All values below are estimates from a machine-learned model of what the named method would give, not calculations or measurements. Some random noise has been added.

The estimated HSE06 result for the pair binding strength (energy by which the neutral pair lies below its separate neutral constituents) of Si substituting for O and a single Li interstitial on neighbouring sites in wurtzite BeO is 3.5 eV.
What does estimated HSE06 give for the neutral-pair binding energy (positive when the pair is more stable than its separate neutral parts) of Pt at an interstitial site as a nearest neighbour of one Ag atom in an interstitial position in zircon, ZrSiO4? 1.02 eV.
Turning to a pair of adjacent defects in hafnon, HfSiO4 comprising Te at a site normally held by O and a single Cl interstitial, the estimated HSE06 binding energy (cost of moving the two defects far apart, all species neutral) amounts to 1.7 eV.
When the first-neighbour pair formed by interstitial Ni and the Ru_i defect in SnO2 (P42/mnm) is treated with estimated HSE06, the neutral complex binding energy is about -0.17 eV.
Entry for a single Hf atom replacing Be adjacent to the Co_Be substitutional defect in BeO (P63mc): estimated HSE06 binding energy (cost of moving the two defects far apart, all species neutral) = 1.3 eV.
Using estimated HSE06, we find that the pair binding strength (energy by which the neutral pair lies below its separate neutral constituents) for a defect pair in MoS2 (P63/mmc) with Te substituting for S next to the Cu_i defect is 0.5 eV.
The pair binding strength (energy by which the neutral pair lies below its separate neutral constituents) obtained with estimated HSE06 for the nearest-neighbour pair of one Hf atom in place of a host Zn atom and the Au interstitial in zinc-blende ZnS is 1.8 eV.
Estimated HSE06 predicts the pair binding energy (neutral charge states, negative if unbound) for a single Ni atom replacing Zr in the first coordination shell of the Si monovacancy in ZrSiO4 to be 3.6 eV.
With the estimated HSE06 functional, the neutral-pair binding energy (positive when the pair is more stable than its separate neutral parts) for Ru at a site normally held by W and a vacant S site side by side in monolayer WS2 works out to 1.17 eV.
The estimated HSE06 functional places the pair stabilization energy (energy saved by combining two neutral defects into a neutral complex) for HfO2 (P21/c) with Cu at an interstitial site sitting right next to a single Ni interstitial at 0.1 eV.
Density functional theory with estimated HSE06 puts the pair binding energy (energy of the isolated neutral defects minus that of the neutral pair) for BAs with S on the As sublattice sitting right next to an extra Ag atom between lattice sites at 1.18 eV.
Estimated HSE06 | the nearest-neighbour configuration of a single Al interstitial and Mn at an interstitial site in hexagonal La2O3 | pair binding energy (neutral charge states, negative if unbound) | 0.8 eV
We report the estimated HSE06 neutral-state binding energy for In0.5Ga0.5As, with In and Ga in alternate (001) planes (the real alloy is mostly random) with the Al_Ga substitutional defect sitting right next to a single B atom replacing In as about -0.05 eV.
In estimated HSE06, the defect-defect binding energy associated with interstitial W directly beside interstitial Ta in Y2O3 (remark: all defects neutral) is 0.9 eV.
